{"formula": "monoclinic Ag4Cu2Ca3", "sg": "C2/m, No. 12", "xc": "ML-r2SCAN meta-GGA", "longitudinal sound speed [km/s]": 3.7}
{"formula": "trigonal Ni6In15Zn9Nb7Ba6", "sg": "P3m1, No. 156", "xc": "ML-r2SCAN meta-GGA", "resistivity times mean free path along best axis [×10⁻¹⁶ Ω m²]": 30}
{"formula": "hexagonal Mg3Au2RhHf3", "sg": "P-62m, No. 189", "xc": "ML-r2SCAN meta-GGA", "cohesive energy [eV/atom]": 4.6}
{"formula": "monoclinic Mo6CuRb3Se8", "sg": "Cc, No. 9", "case": "neutral missing Se atom (v_Se)", "xc": "ML-r2SCAN meta-GGA", "change of the net moment by a vacancy [μB]": 0.00}
{"formula": "Sc2Fe4GaSi", "sg": "Pnma", "xc": "ML-r2SCAN meta-GGA", "formation energy with spin-orbit coupling [eV/atom]": -0.4}
{"formula": "triclinic SnSrK2Te4", "sg": "P-1, No. 2", "xc": "ML-r2SCAN+rVV10", "cohesive energy [eV/atom]": 3.3}
{"formula": "trigonal NiPd2ScGe2", "sg": "P-3m1, No. 164", "xc": "ML-r2SCAN meta-GGA", "interband ε2 (5 eV)": 8.3}
{"formula": "Sr7Sn8Pb3Se7O12", "sg": "P21", "xc": "ML-r2SCAN+rVV10 and r2SCAN", "hole polaron mass [m_e]": 1.7}